Task: estimate the ML-r²SCAN result for LiHfSnS4 (Imma).
Answer: cohesive energy with SOC 4.43 eV atom⁻¹

Q: What does ML-r²SCAN give for Zn4PtIr3 (C2/m)?
A: The cohesive energy with SOC is 4.02 eV atom⁻¹.

Task: estimate the ML-r²SCAN result for Ir3ZnLa2 (P4/mmm).
Answer: cohesive energy with SOC 5.27 eV atom⁻¹

Q: What does ML-r²SCAN give for LaPd2O6 (P-31m)?
A: The cohesive energy with SOC is 4.59 eV atom⁻¹.

Task: estimate the ML-r²SCAN result for ordered TiGe0.5Si0.5 (P2_1/m).
Answer: cohesive energy with SOC 5.14 eV atom⁻¹

Q: What does ML-r²SCAN give for BaHfPd6 (P4/mmm)?
A: The cohesive energy with SOC is 4.69 eV atom⁻¹.

Q: What does ML-r²SCAN give for HfCrRuGa (F-43m)?
A: The cohesive energy with SOC is 5.11 eV atom⁻¹.

Task: estimate the ML-r²SCAN result for CaYPdMn (F-43m).
Answer: cohesive energy with SOC 3.72 eV atom⁻¹